crystal; symmetry; case; theory; remark; VBM depth below vacuum [eV]
(100) InMn2F5 surface; P2_1; from the bulk band edges; ML-r2SCAN+U; -; 5.39
Rb2H7P3O9; P-1; (001) surface, from the bulk band edges; ML-r²SCAN; -; 7.13
(100) HoPrLi2O4 surface; P2_1/c; from the bulk band edges; ML-HSE; 4f levels left out; 5.61
(301) Sc2CaO4 surface; C2/m; from the bulk band edges; ML-HSE; -; 6.29
Mg4PdO6; R-3c; (01-12) surface, from the bulk band edges; ML-r²SCAN; -; 5.09
(100) SbAsB3 surface; C2/m; from the bulk band edges; ML-HSE; -; 4.90
(10-1) AuCuSe4 surface; P2_1/m; from the bulk band edges; ML-r²SCAN; -; 5.11
(0001) Ca3As2O8 surface; R-3m; from the bulk band edges; ML-HSE; -; 5.95
(01-12) AlAgS2 surface; R-3m; from the bulk band edges; ML-r²SCAN; -; 6.37
(100) AuNaRa4O6 surface; Cmcm; from the bulk band edges; ML-r²SCAN; -; 2.66
(11-20) hexagonal perovskite NiRbCl3 surface; -; from the bulk band edges; ML-r2SCAN+U+rVV10; -; 7.26
(001) MoLi2S4 surface; Pnma; from the bulk band edges; ML-HSE; -; 6.74
(311) In2MgO4 surface; Fd-3m; from the bulk band edges; ML-r²SCAN; -; 6.57
HfZr3Pd4F24; P21; (100) surface, from the bulk band edges; ML-r²SCAN; -; 7.94
(110) GaPd2Nb2Sb surface; I-42d; from the bulk band edges; ML-r²SCAN; -; 4.49
(010) TaLuO4 surface; P2/c; from the bulk band edges; ML-r²SCAN; -; 8.12
CuSe2; P21/c; (010) surface, from the bulk band edges; ML-HSE; -; 5.43
(1-10) Y4Si2PtO12 surface; P1; from the bulk band edges; ML-HSE; -; 6.83
(310) ReCa4N5 surface; I4; from the bulk band edges; ML-r²SCAN; -; 3.53
(010) Ca3GeSe4 surface; Pmm2; from the bulk band edges; ML-r2SCAN+rVV10; -; 4.52
(001) TiCaO3 surface; Pnma; from the bulk band edges; ML-HSE; -; 7.23
(11-1) PdOF2 surface; P2_1/c; from the bulk band edges; ML-HSE; -; 8.55
(112) NbBiO4 surface; I4_1/a; from the bulk band edges; ML-HSE; -; 7.68
(001) Ag24Ra2Ba4Se14S7 surface; Pmn2_1; from the bulk band edges; ML-r²SCAN; -; 4.82